Compound	Symmetry	Case	Method	E<sub>surf</sub> [J/m²]
iron(III) titanate (Fe<sub>2</sub>TiO<sub>5</sub>)	No. 15	(100) face	ML-r²SCAN+U	1.02